Compound, Space group, Theory, Bulk modulus K [GPa]
rhombohedral IrCa₄O₆, "R3̄c, No. 167", ML-DFT (r2SCAN), 119